ML-r2SCAN+U gives triclinic CuF11Ga2MgNi in P-1 a Js of 0.048 T.

ML-r²SCAN predicts that SnRuSe in Pmn21 has a phonon free energy at 1000 K of -387 meV per atom.

ML-r2SCAN+U gives triclinic Fe4O13S5 in P-1 a logarithmic volume derivative of the magnetic moment of 0.00.

ML-r²SCAN gives monoclinic CuF6GeRb2 in P21/c an energy separation to the next conduction band of the same spin of 0.01 eV.